Estimated by a model fitted to DFT

surrogate r2SCAN+rVV10 predicts that Pm-3m Ba<sub>3</sub>SnO(100) on top of Pm-3m Ti<sub>3</sub>AlN(110) has an ideal work of separation (W<sub>sep</sub>) of 2.05 J/m2.